Values estimated by a neural network for materials that may not exist.

We ran ML-r2SCAN+rVV10 on RbLaSiS4 (Pnma) and found that its electron effective mass is 1.75 m_e.

We ran ML-r2SCAN+rVV10 on ordered Sn0.125Ge0.875Te (R3m, No. 160) and found that its hole mass is 0.170 m_e.

When the (11-20) surface of MgZnSeS (R3m, No. 160) (from the bulk band edges) is calculated with ML-HSE06, the ionization potential is 6.38 eV.

When YPdGa (Pnma, No. 62) is calculated with ML-r2SCAN, the plasma frequency is 3.87 eV.